Surrogate-model predictions

compound, theory, remark, interfacial work of separation [J m⁻²]
NaCl-type NdSb(100)/trigonal Ti6O(0001) junction, surrogate r²SCAN+rVV10, -, 2.27
γ-Mg2GeO4(110)/orthorhombic SrZrO3(001) junction, surrogate r²SCAN+rVV10, -, 3.1
face-centered cubic Pd(110)/cubic CaF2(111) junction, surrogate r²SCAN+rVV10, this method failed a lab check: work of separation, 0.55
hexagonal Hf(10-10)/tetragonal Cr5B3(112) junction, surrogate r²SCAN+rVV10, -, 4.99
La(001)/Na2O(110) (antifluorite type) interface, surrogate r²SCAN+rVV10, this method failed a lab check: a work of adhesion's change between two substrates, 1.36
hexagonal Zr5Si3(10-10)/β-Co(110) junction, surrogate r²SCAN+rVV10, -, 4.23
tetragonal CuAl2(110)/hexagonal Hf(0001) junction, surrogate r²SCAN+rVV10, -, 3.53
orthorhombic PtGe(001)/cubic Co2MnGa(100) junction, surrogate r²SCAN+rVV10, -, 3.27
antifluorite Ir2P(110)/tetragonal Cu2CdGeSe4(001) junction, surrogate r²SCAN+rVV10, this method failed a lab check: work of separation, 1.29
tetragonal Hf3Te2(001)/hexagonal InN(10-10) junction, surrogate r²SCAN+rVV10, this method failed a lab check: work of separation, 0.59
Al(001)/NaTaO3(001) (orthorhombic perovskite type) interface, surrogate r²SCAN+rVV10, this method failed a lab check: a work of adhesion's change between two substrates, 1.09
orthorhombic IrGe(001)/monoclinic MoO2(10-1) junction, surrogate r²SCAN+rVV10, -, 1.07